1. Al3SbTe2S (Pm): ML-r2SCAN+rVV10 B0 34.7 GPa
2. Li2ZnSiSe4 (Pmn21), (010) surface: ML-r²SCAN surface energy 0.22 J/m^2
3. K3CaTbMo4O16 (P-1), (001) surface: ML-r²SCAN (remark: 4f levels left out) ionization potential 6.96 eV
4. orthorhombic SbScSe₃ (Pnma, no. 62): ML-r2SCAN+rVV10 (remark: without LO-TO splitting) ω_max(Γ) 277 cm^-1
5. Ge₂Sb₂Te₅ (0001) with a PdSi (111) overlayer: ML-r2SCAN+rVV10 with HSE06 band edges (remark: this method failed a lab check) n-type Schottky barrier 0.02 eV
6. glassy La₂O₃-SiO₂ (49.3 mol% La₂O₃, balance SiO₂): an ML model of a learned potential mass density (ρ) 5.20 g cm⁻³
7. triclinic palladium aluminum fluoride PdAlF₆ (P1̄, no. 2), single Al ↔ Pd site swap, charge: 0: ML-r²SCAN formation energy of a close antisite pair 1.28 eV
8. LaZn₄/Si (111) Schottky contact, with interfacial Ca: ML-r2SCAN with HSE06 band edges (remark: this method failed a lab check) n-type Schottky barrier 0.41 eV
9. ErAs/Ge (001) Schottky contact: ML-r2SCAN with HSE06 band edges (remark: this method failed a lab check; 4f levels left out) n-type Schottky barrier 0.34 eV
10. BaSr2CaY4Ag4 (P-6m2): ML-r²SCAN shear modulus of elasticity 12.1 GPa
11. monolayer GaTe on Ru(11-20): ML-r2SCAN+rVV10 with HSE06 band edges (remark: this method failed a lab check) n-type Schottky barrier 0.88 eV
12. triclinic manganese indium technetium oxide MnIn₁₄TcO₂₄ (P1̄, no. 2): ML-HSEsol estimated energy band gap 1.16 eV